Estimates from a network trained on simulations:

ML-r2SCAN run on cubic Ba2CaWO6 (110) surface [Fm-3m] finished: ionization energy = 5.24 eV
ML-PBEsol run on tetragonal LiCuO (110) surface [I4/mmm] finished: ionization energy = 3.81 eV
ML-r2SCAN run on monoclinic BaTmCuS3 (010) surface [P21/m] (remark: 4f levels left out) finished: ionization energy = 3.43 eV
ML-r2SCAN run on NdCuTe2 [P21/c], (001) surface (remark: 4f levels left out) finished: ionization energy = 5.03 eV
ML-r2SCAN run on tetragonal CdZnP4 (110) surface [P41] finished: ionization energy = 5.05 eV
ML-r2SCAN run on Na2TiO3 [Cmc21], (100) surface finished: ionization energy = 5.00 eV
ML-r2SCAN run on monoclinic Fr5NdS4 (001) surface [C2/m] (remark: 4f levels left out) finished: ionization energy = 2.32 eV
ML-r2SCAN run on tetragonal Ba5In2Zr2O11F2 (001) surface [I4/mmm] finished: ionization energy = 3.76 eV